SrCr2O7 (strontium dichromate) (I-4) / ML-r²SCAN / C66 10.6 GPa
GaGeTaO6 (P42nm) / ML-r²SCAN / C66 220.2 GPa